Estimates from a network trained on simulations for known or invented materials.

Within ML-r2SCAN+rVV10 with HSE06 band edges, cubic BaZrO3(100) with a tetragonal PaAs2(001) overlayer, coincidence cell 2 (remark: this method failed a lab check) is found to have an E_c − E_F at the interface of 1.96 eV.

Within ML-r2SCAN+rVV10 with HSE06 band edges, I4/mmm MoSi2(001) on I-42d AgGaS2(110) (remark: this method failed a lab check) is found to have an E_c − E_F at the interface of 0.72 eV.

orthorhombic As2SO6(001) with a FeB-type ZrGe(001) overlayer was studied in ML-r2SCAN+rVV10 with HSE06 band edges (remark: this method failed a lab check), where its E_c − E_F at the interface equals 2.22 eV.

Within ML-r2SCAN+rVV10 with HSE06 band edges, orthorhombic Cd2GeAs4(100) with a tetragonal Ti5Te4(100) overlayer (remark: this method failed a lab check) is found to have an E_c − E_F at the interface of 0.46 eV.

rhombohedral CaMgC2O6(10-11) with a monoclinic CuAl(001) overlayer was studied in ML-r2SCAN+rVV10 with HSE06 band edges (remark: this method failed a lab check), where its E_c − E_F at the interface equals 2.26 eV.

SnSe(010) (Cmcm) with a C15 MgCu2(100) overlayer was studied in ML-r2SCAN+rVV10 with HSE06 band edges (remark: this method failed a lab check), where its E_c − E_F at the interface equals 0.03 eV.

post-perovskite CaPtO3(001) with an orthorhombic ZrSi(010) overlayer was studied in ML-r2SCAN+rVV10 with HSE06 band edges (remark: this method failed a lab check), where its E_c − E_F at the interface equals 1.51 eV.

Fm-3m Au(111) on F-43m GaAs(111)B was studied in ML-r2SCAN+rVV10 with HSE06 band edges (remark: this method failed a lab check), where its E_c − E_F at the interface equals 0.96 eV.

Pm-3m Pd3Sn(111) on F-43m GaSb(110) was studied in ML-r2SCAN+rVV10 with HSE06 band edges (remark: this method failed a lab check), where its E_c − E_F at the interface equals 0.42 eV.

trigonal SrMg2Sb2(10-11) with a fcc Au(100) overlayer was studied in ML-r2SCAN+rVV10 with HSE06 band edges (remark: this method failed a lab check), where its E_c − E_F at the interface equals 0.71 eV.

tetragonal PbTiO3(210) with a C15 NdMg2(110) overlayer was studied in ML-r2SCAN+rVV10 with HSE06 band edges (remark: this method failed a lab check; 4f levels left out), where its E_c − E_F at the interface equals 0.27 eV.

Within ML-r2SCAN+rVV10 with HSE06 band edges, tetragonal AgAlSe2(101) with a tetragonal TiAl3(112) overlayer (remark: this method failed a lab check) is found to have an E_c − E_F at the interface of 0.75 eV.

Within ML-r2SCAN+rVV10 with HSE06 band edges, half-Heusler LiZnN(110) with a hexagonal Nb5N6(0001) overlayer (remark: this method failed a lab check) is found to have an E_c − E_F at the interface of 0.25 eV.

Within ML-r2SCAN+rVV10 with HSE06 band edges, β-Mg2Si(110) with a fluorite-type NiSi2(110) overlayer (remark: this method failed a lab check) is found to have an E_c − E_F at the interface of -0.03 eV.

Within ML-r2SCAN+rVV10 with HSE06 band edges, P6/mmm VB2(10-11) on F-43m ZnS(110) (remark: this method failed a lab check) is found to have an E_c − E_F at the interface of 1.13 eV.

orthorhombic Gd3NbO7(100) with a L12 NbIr3(111) overlayer was studied in ML-r2SCAN+rVV10 with HSE06 band edges (remark: this method failed a lab check; 4f levels left out), where its E_c − E_F at the interface equals 1.25 eV.

rhombohedral UO2F2(0001) with a trigonal Ti2O(0001) overlayer was studied in ML-r2SCAN+rVV10 with HSE06 band edges (remark: this method failed a lab check), where its E_c − E_F at the interface equals 0.79 eV.

Within ML-r2SCAN+rVV10 with HSE06 band edges, triclinic HfZrO4(001) [baddeleyite (001)] with an orthorhombic ScGe(001) overlayer (remark: this method failed a lab check) is found to have an E_c − E_F at the interface of 1.03 eV.

Within ML-r2SCAN+rVV10 with HSE06 band edges, tetragonal Ga2AsP(112) [zincblende (110)] with an orthorhombic Ru2Si(001) overlayer (remark: this method failed a lab check) is found to have an E_c − E_F at the interface of 0.98 eV.

Within ML-r2SCAN+rVV10 with HSE06 band edges, P63/mmc Zr(10-10) on P21/m In6S7(001) (remark: this method failed a lab check) is found to have an E_c − E_F at the interface of -0.03 eV.

Within ML-r2SCAN+rVV10 with HSE06 band edges, Im-3m Cr(100) on Fm-3m RbF(100) (remark: this method failed a lab check) is found to have an E_c − E_F at the interface of 1.00 eV.

Within ML-r2SCAN+rVV10 with HSE06 band edges, orthorhombic PtF4(110) with a monoclinic NbAs2(20-1) overlayer (remark: this method failed a lab check) is found to have an E_c − E_F at the interface of 1.27 eV.

Within ML-r2SCAN+rVV10 with HSE06 band edges, olivine-type BeAl2O4(010) with a tetragonal NbPd3(001) overlayer (remark: this method failed a lab check) is found to have an E_c − E_F at the interface of 3.42 eV.

Within ML-r2SCAN+rVV10 with HSE06 band edges, λ-NdBO3(101) with an orthorhombic Hf3AlN(010) overlayer (remark: this method failed a lab check; 4f levels left out) is found to have an E_c − E_F at the interface of 1.54 eV.

half-Heusler YNiSb(100) with a fcc Ni(100) overlayer was studied in ML-r2SCAN+rVV10 with HSE06 band edges (remark: this method failed a lab check), where its E_c − E_F at the interface equals 0.25 eV.

Within ML-r2SCAN+rVV10 with HSE06 band edges, orthorhombic Sc2S3(001) with a hexagonal Tb(0001) overlayer (remark: this method failed a lab check; 4f levels left out) is found to have an E_c − E_F at the interface of 0.10 eV.

Within ML-r2SCAN+rVV10 with HSE06 band edges, monoclinic ZnV2O6(201) with a B2 VTc(100) overlayer (remark: this method failed a lab check) is found to have an E_c − E_F at the interface of 0.49 eV.

orthorhombic Ag2SiO3(001) with an orthorhombic PtSi(101) overlayer was studied in ML-r2SCAN+rVV10 with HSE06 band edges (remark: this method failed a lab check), where its E_c − E_F at the interface equals 0.53 eV.

Within ML-r2SCAN+rVV10 with HSE06 band edges, cubic GaP(111)B with a cubic ScAl3(100) overlayer (remark: this method failed a lab check) is found to have an E_c − E_F at the interface of 1.39 eV.

F-43m NiMnSb(111) on C2/c SrGeO3(11-1) was studied in ML-r2SCAN+rVV10 with HSE06 band edges (remark: this method failed a lab check), where its E_c − E_F at the interface equals 0.69 eV.

Within ML-r2SCAN+rVV10 with HSE06 band edges, orthorhombic LaYO3(100) with a cubic TiN(100) overlayer (remark: this method failed a lab check) is found to have an E_c − E_F at the interface of 2.19 eV.

Within ML-r2SCAN+rVV10 with HSE06 band edges, grossite CaAl4O7(110) with an α-Al(110) overlayer (remark: this method failed a lab check) is found to have an E_c − E_F at the interface of 1.43 eV.